Estimated by a model fitted to DFT

InGaZnO4 (P2/m), Ti replacing an In atom beside Te in place of one O atom, an ordered alloy
functional: estimated HSE06
remark: shallow levels aren't counted
+5/+3 thermodynamic level (from VBM): 0.19 eV

diamond cubic Si (Fd-3m), Be on Si's site next to Re on Si's site
functional: ML-HSE06
charge-neutral pair binding energy: 3.58 eV

monoclinic HfO2, V_O-Li_i pair
functional: ML-predicted HSE06
charge-neutral pair binding energy: 1.35 eV

β-Si3N4, nearest-neighbour pair of one In atom in place of a host Si atom and an extra O atom between lattice sites
functional: estimated HSE06
binding energy (positive if they attract) (In_Si(-1) + O_i(-2) → In_Si–O_i(-3)): -0.78 eV

2H-WSe2 (P63/mmc), In_W-Ta_W complex
functional: ML-HSE06
charge-neutral pair binding energy: 0.26 eV

α-quartz SiO2, complex of a germanium atom occupying a silicon site and a Cr_i interstitial
functional: ML-estimated HSE06
complex binding energy, Ge_Si(0) + Cr_i(+1) → Ge_Si–Cr_i(+1): 0.24 eV

bulk 2H-MoS2, one Sc atom in place of a host Mo atom paired with a single P atom replacing S at nearest-neighbour distance
functional: estimated HSE06
binding energy of the neutral pair: 0.36 eV

Hf0.5Zr0.5O2 in hafnia's polar orthorhombic form, with Hf and Zr in alternate (001) planes, In-on-Zr substitution next to Sr substituting for Hf
functional: ML-HSE06
complex binding energy for total charge -3: -0.25 eV

SnO2 (P42/mnm), mobile interstitial Ta in charge state +2, rutile
functional: ML-r2SCAN
migration barrier: 1.36 eV

theta-Al2O3, complex of F at an O site and substitutional Te on the O sublattice
functional: ML-estimated HSE06
pair binding energy at total charge +2: -0.04 eV

wurtzite GaN, La atom occupying a Ga site paired with P replacing a N atom
functional: surrogate HSE06
neutral-state association energy: -0.38 eV

zinc-blende InP, Cl on P moving with a neighbouring V_P in the +3 charge state
functional: ML-estimated r2SCAN
activation energy for migration: 2.19 eV

bulk hexagonal BN, Al on B's site next to Mo on B's site
functional: estimated HSE06
remark: shallow levels aren't counted
E(+2/+1) − E_VBM: 1.13 eV

4H-SiC, Y substituting C and migrating via a C vacancy, q = -1
functional: estimated r2SCAN
migration enthalpy: 5.17 eV

rhombohedral LaAlO3 (R-3c), Nb on La's site next to Sc on La's site
functional: ML-predicted HSE06
remark: shallow levels aren't counted
ε(+2/+1) − E_V: 3.15 eV

BeO (P63mc), Fe interstitial [+2], wurtzite
functional: estimated HSE06
diffusion barrier: 1.41 eV

tetragonal SrTiO3, Mg on Sr's site next to Se on O's site
functional: ML-HSE06
remark: shallow levels aren't counted
thermodynamic +4/+2 level above the valence band: 0.99 eV

zinc-blende GaP, complex of nitrogen in place of one phosphorus atom and sodium replacing a gallium atom
functional: ML-estimated HSE06
remark: shallow levels aren't counted
transition level above valence band (0/-1): 0.23 eV

wurtzite AlN, nearest-neighbor pair of selenium substituting for nitrogen and substitutional sulfur on the nitrogen sublattice
functional: ML-HSE06
remark: shallow levels aren't counted
+2/+1 level, VBM-referenced: 4.75 eV

monoclinic ZrO2 (P21/c), one Be atom in place of a host Zr atom as a nearest neighbour of a single Ge atom replacing Zr
functional: ML-predicted HSE06
neutral binding energy: 0.79 eV

YOF (R-3m), Fe interstitial, q = +3, rhombohedral
functional: ML-predicted r2SCAN
migration barrier: 2.19 eV

GaSb, Ar_int in charge state 0, zinc-blende
functional: ML-predicted HSE06
long-range migration barrier: 0.92 eV

Ga2O3 (C2/m), O-site Br with an adjacent O vacancy in charge state +3, β-phase
functional: surrogate HSE06
migration barrier: 2.16 eV

bixbyite In2O3, complex of Ni at an In site and a V_O vacancy
functional: ML-estimated HSE06
binding energy (positive if they attract) (Ni_In(-1) + v_O(+2) → Ni_In–v_O(+1)): 1.43 eV

zinc-blende GaAs, first-neighbour pair formed by the W_Ga substitutional defect and one Ca atom in place of a host Ga atom
functional: surrogate HSE06
remark: shallow levels aren't counted
ε(0/-1) measured down from the conduction band edge: 0.08 eV

tungstenite (WS2) (P63/mmc), Ti on W's site next to interstitial H
functional: ML-HSE06
energy released by the reaction Ti_W(-2) + H_i(+1) → Ti_W–H_i(-1): 1.44 eV

ZrSiO4, mobile interstitial Br in the -1 charge state, zircon-type
functional: ML-estimated r2SCAN
migration barrier: 0.14 eV

sphalerite (ZnS), N on S's site next to O on S's site
functional: ML-HSE06
charge-conserving binding energy for N_S(0) + O_S(+1) → N_S–O_S(+1): 0.56 eV

SiGe, ordered as zinc blende (the real alloy is random), sulfur at a silicon site beside boron replacing a silicon atom
functional: ML-HSE06
remark: shallow levels aren't counted
location of ε(0/-1) above the valence band edge: 0.98 eV

sinoite (Si2N2O), Fe interstitial beside substitutional Se on the N sublattice
functional: ML-predicted HSE06
complex binding energy with E_F at the valence band's top: -1.46 eV

bixbyite Y2O3, Zn on Y's site next to interstitial H
functional: ML-HSE06
stabilization energy of the pair in Zn_Y(-1) + H_i(+1) → Zn_Y–H_i(0): 0.91 eV

Sc2O3 (Ia-3), antimony hopping via vacancies, bixbyite, on Sc's site, paired with a vacancy of Sc, charge -1
functional: surrogate HSE06
activation energy for migration: 2.9 eV